{"compound": "La10ZnTi7O30", "space_group": "P3", "method": "ML-r2SCAN + SOC", "r2SCAN gap with the coupling [eV]": 3.1}
{"compound": "K2CaWO2(PO4)2", "space_group": "C2", "method": "ML-r2SCAN + SOC", "r2SCAN gap with the coupling [eV]": 3.9}
{"compound": "Li6TeP3N3O8", "space_group": "Cm", "method": "ML-r2SCAN + SOC", "r2SCAN gap with the coupling [eV]": 3.2}
{"compound": "CsH3AsO3F", "space_group": "P21/c", "method": "ML-r2SCAN + SOC", "r2SCAN gap with the coupling [eV]": 5.7}
{"compound": "Pb5Ag2F12", "space_group": "C2/m", "method": "ML-r2SCAN + SOC", "r2SCAN gap with the coupling [eV]": 2.7}
{"compound": "AcBiOTe2", "space_group": "P4/nmm", "method": "ML-r2SCAN + SOC", "r2SCAN gap with the coupling [eV]": 0.1}
{"compound": "LiTaF6", "space_group": "R-3", "method": "ML-r2SCAN + SOC", "r2SCAN gap with the coupling [eV]": 7.1}
{"compound": "Cu2ZnSiTe2S2", "space_group": "Fmm2", "method": "ML-r2SCAN + SOC", "r2SCAN gap with the coupling [eV]": 0.3}
{"compound": "MgCr2O7", "space_group": "R-3m", "method": "ML-r2SCAN + SOC", "r2SCAN gap with the coupling [eV]": 2.7}
{"compound": "TlTaBr6", "space_group": "C2/c", "method": "ML-r2SCAN + SOC", "r2SCAN gap with the coupling [eV]": 1.9}
{"compound": "K6CaI8", "space_group": "Fm-3m", "method": "ML-r2SCAN + SOC", "r2SCAN gap with the coupling [eV]": 4.4}
{"compound": "Cs3Nb2Cl9", "space_group": "P63/mmc", "method": "ML-r2SCAN + SOC", "r2SCAN gap with the coupling [eV]": 0.7}